formula & theory & valence band offset of CaF$_{2}$ with respect to Pb$_{3}$O$_{4}$ [eV] \\
\hline
CaF$_{2}$(110) [Fm-3m] on a Pb$_{3}$O$_{4}$(110) [Pbam] substrate & ML-r²SCAN+rVV10 with HSE06 band edges & -3.56 \\